Machine-learning estimates, not calculations

ML-estimated HSE06 predicts that a Sr-for-Hf substitution paired with a Be interstitial defect (Sr_Hf–Be_i) in orthorhombic HfO2 [Pca2_1, #29] has a binding energy (positive if they attract) (Sr_Hf(-2) + Be_i(0) → Sr_Hf–Be_i(-2)) of 0.42 eV. ML-HSE06 gives Be on Si's site next to C on Si's site in alpha-quartz SiO2 [P3221] a binding energy (positive if they attract) (between neutral defects) of 1.17 eV. ML-estimated HSE06 predicts that an Al-for-Hf substitution paired with a Se-for-O substitution (Al_Hf–Se_O) in monoclinic HfZrO4 [Pc, #7] (ordered alloy) has a binding energy (positive if they attract) (Al_Hf(+1) + Se_O(+4) → Al_Hf–Se_O(+5)) of 3.94 eV. ML-HSE06 predicts that a N interstitial defect paired with a Na interstitial defect (N_i–Na_i) in diamond cubic Si has a binding energy (positive if they attract) (N_i(-1) + Na_i(+1) → N_i–Na_i(0)) of 1.2 eV. ML-HSE06 gives a N vacancy paired with a Cl interstitial defect (V_N–Cl_i) in w-AlN a binding energy (positive if they attract) (v_N(-1) + Cl_i(-1) → v_N–Cl_i(-2)) of 1.48 eV. surrogate HSE06 gives a Ba-for-B substitution paired with a Cl-for-N substitution (Ba_B–Cl_N) in h-BN a binding energy (positive if they attract) (Fermi level at the conduction band's bottom) of 1.45 eV. ML-HSE06 predicts that an In-for-Zr substitution paired with a Ta-for-Zr substitution (In_Zr–Ta_Zr) in monoclinic ZrO2 [P2_1/c, #14] has a binding energy (positive if they attract) (between neutral defects) of 4.26 eV. surrogate HSE06 predicts that a Mn-for-Ga substitution paired with a Co interstitial defect (Mn_Ga–Co_i) in wurtzite GaN has a binding energy (positive if they attract) (between neutral defects) of 2.57 eV. ML-estimated HSE06 gives a Ba-for-Si substitution paired with a Ti-for-Si substitution (Ba_Si–Ti_Si) in 4H-SiC a binding energy (positive if they attract) (Ba_Si(+1) + Ti_Si(0) → Ba_Si–Ti_Si(+1)) of 0.32 eV. estimated HSE06 predicts that a substitutional Sn impurity paired with the Ge self-interstitial (Sn_Ge–Ge_i) in diamond-cubic Ge has a binding energy (positive if they attract) (Sn_Ge(0) + Ge_i(+2) → Sn_Ge–Ge_i(+2)) of 0.13 eV. ML-predicted HSE06 gives As on O's site next to Sr on In's site in InGaZnO4 [P2/m] (an ordered alloy) a binding energy (positive if they attract) (As_O(+3) + Sr_In(-1) → As_O–Sr_In(+2)) of 1.58 eV. ML-HSE06 predicts that a Sc-for-Cu substitution paired with a Na interstitial defect (Sc_Cu–Na_i) in cuprite (Cu2O) has a binding energy (positive if they attract) (Sc_Cu(+1) + Na_i(+1) → Sc_Cu–Na_i(+2)) of -0.5 eV.